ML-r²SCAN+rVV10 gives amorphous P$_{14.4}$In$_{12.6}$Zn$_9$O$_{64}$ (remark: a learned potential made the glass) a mass density (ρ) of 4.69 g cm⁻³.